{"compound": "hexagonal CaGeSO6", "space_group": "P-6c2", "system": "temperature: 300", "method": "ML-r²SCAN", "average LTC at 300 K excluding isotope scattering, from r2SCAN Boltzmann transport calculations [W/mK]": 16}